Compound; Symmetry; Functional; rms Fermi velocity ⟨v_F²⟩^(1/2) [×10⁵ m/s]
C4Ni13U4; No. 65; ML-DFT-r2SCAN; 1.22
AgLa3Sn3; No. 63; ML-DFT-r2SCAN; 2.59
C4Ni13Tb4; No. 65; ML-DFT-r2SCAN; 2.09
Sc4MnNiB2; Fmm2; ML-DFT-r2SCAN; 2.22